crystal  symmetry  system  theory  remark  result
triclinic CaAuF5  P-1, No. 2  -  ML-r2SCAN meta-GGA  -  static εr 4.84
rhombohedral Cu31O16 (0001) surface  R-3m, No. 166  -  ML-r2SCAN meta-GGA  -  work function 5.67 eV
orthorhombic ordered K4Ca2Sn0.5Ge0.5Sb4  Aea2, No. 41  -  ML-r2SCAN+rVV10  -  formation energy -0.75 eV per atom
tetragonal MnCo2Pt2  P42/mmc, No. 131  -  ML-r2SCAN meta-GGA  -  predicted band gap 0.00 eV
Bi(0001) bonded to Si-ended Mo3Si(110) (A15 type)  -  -  ML-r2SCAN+rVV10  this method failed a lab check  separation work 1.09 J/m²
orthorhombic Si6Rh3Au11 (011) surface  C222, No. 21  -  ML-r2SCAN meta-GGA  -  O adsorption energy (r2SCAN) -0.48 eV
Ba6Sc2Lu4O15  Cc  -  ML-r2SCAN meta-GGA  -  r2SCAN high-frequency relative permittivity 4.08
hexagonal NbB2(10-11) on an orthorhombic AlTaO4(010) substrate  -  -  ML-r2SCAN+rVV10 with HSE06 band edges  this method failed a lab check  Ec − EF at the interface 0.96 eV
trigonal ScTa3N4 (0001) surface  P-3m1, No. 164  -  ML-RPBE  -  hydrogen adsorption energy calculated with the RPBE functional -0.90 eV
Rb2CoI4  P21/m  -  ML-r2SCAN+U+rVV10  -  mh* 2.96 m_e
K2Cu2NpS4  C2/m  -  ML-r2SCAN meta-GGA  -  K0 41.9 GPa
hexagonal Cd3NiO4  P6322, No. 182  -  ML-GW (G0W0 from r2SCAN)  -  predicted band gap 0.58 eV
film of monoclinic SrGeO3(10-1) on cubic ZnAl2O4(110)  -  -  ML-r2SCAN+rVV10 with HSE06 band edges  -  valence-band edge of SrGeO3 above that of ZnAl2O4 -0.65 eV
LaSc(PO4)2  P21  -  ML-r2SCANh  without LO-TO splitting  highest Γ-point phonon frequency 1163 cm⁻¹
orthorhombic LiBi4InO8 (010) surface  Cmmm, No. 65  from the bulk band edges  ML-r2SCAN meta-GGA  -  ionization potential (IP) 5.06 eV
cubic LaS(100)/tetragonal MgF2(100) interface  -  -  ML-r2SCAN+rVV10  this method failed a lab check  ideal work of separation (W_sep) 0.55 J/m²